Estimates, from a fitted model

Columns: ML-estimated Young's modulus [GPa]; ML-estimated bulk modulus B [GPa]; ML-estimated volume per atom [Å³]; ML-estimated θ_D [kelvins]
Ga0.18Cu2Se3Ge0.82 is 58, 51, 21.7, 240
Pt0.3Rh0.7 is 329, 272, 14.17, 410
Hf0.48Ti0.52C0.96 is 444, 238, 11.64, 670
Ta0.39Nb0.61C is 494, 319, 10.99, 690
Ti2V3C2N3 is 425, 284, 9.47, 790
SrTiCo2Sb2 is 107, 75, 20.5, 280
Sm2CdNi1.544Pd0.386 is 81, 73, 21.2, 230
Zr2In is 135, 97, 22.3, 300